ML-r2SCAN with HSE06 band edges predicts that a CaAl2/Si (111) Schottky junction (remark: this method failed a lab check) has an electron barrier of 0.4 eV.